Neural-network predictions for known or invented materials.

KSiBO4 in P31c
functional: ML-r2SCAN
electronic permittivity: 2.5

K3Li4HfCuTe6 in P-1
functional: ML-r2SCAN
electronic permittivity by r2SCAN: 5.1

C8H6CuN3 in P21/c
functional: ML-r2SCAN
electronic permittivity by r2SCAN: 3.6

holmium oxysulfide in P6₃/mmc
functional: ML-r2SCAN
electronic permittivity by r2SCAN: 4.7